Output of a DFT surrogate (not calculations)

amorphous Te43Ge20Si20Se17
functional: ML-r²SCAN+rVV10
remark: a learned potential made the glass
density: 4.50 g/cm³